ML estimates for materials that may not exist:

When the Sc₅Pb₃–Si(001) interface, with Li segregation is calculated with ML-r²SCAN, the interfacial energy γ is 0.15 J m⁻².

When Cu2 Ga2 O5 (space group Pna2₁, #33) is calculated with ML-r2SCAN and HSE06, the static dielectric constant κ is 10.6.

When a Cd₀.₆₂₅Zn₀.₃₇₅S/In₀.₅₆₂₅Ga₀.₄₃₇₅As₀.₁₂₅P₀.₈₇₅ heterostructure, (001) orientation, at the in-plane lattice constant of GaSb is calculated with ML-HSE06 + SOC (remark: this method failed a lab check), the electron barrier from the first layer into the second layer is -0.01 eV.

We ran ML-r2SCAN+rVV10 on P4 Pr6 Si1 (space group Cmcm, #63) and found that its modulus of rigidity (G) is 38.5 GPa.